{"compound": "YPt5Sb", "space_group": "P4/mmm", "method": "ML-DFT-r2SCAN", "compression modulus [GPa]": 177}
{"compound": "Cs6Cu2GeTe2Se2", "space_group": "P1", "method": "ML-DFT-r2SCAN", "compression modulus [GPa]": 11.8}
{"compound": "Ti5Rh6Al", "space_group": "Immm", "method": "ML-DFT-r2SCAN", "compression modulus [GPa]": 207}
{"compound": "I8Al4CrGeO14", "space_group": "Cm", "method": "ML-DFT-r2SCAN", "compression modulus [GPa]": 40.9}